Estimates for ideal, clean interfaces

According to ML-predicted r2SCAN+rVV10, a tetragonal SrMoO4(001)/tetragonal AgIn5Se8(001) stack has a separation work of 0.26 J/m2.